I-42d MgGeP2(110) on Pmc21 InGaN2(100) [wurtzite (11-20)] by ML-r2SCAN+rVV10 with HSE06 band edges → valence-band offset (MgGeP2 minus InGaN2) 0.61 eV